Approximate values from a learned model for known or invented materials (not simulated directly)

Crystal, Method, Remark, Work of separation per unit area [J/m²]
Pbcn FeAl3Si2(001) on I-42d CdSnP2(100), ML-r2SCAN+rVV10, this method failed a lab check, 1.94
Fm-3m Al(111) on Fd-3m C(110), ML-r2SCAN+rVV10, this method failed a lab check, 4.01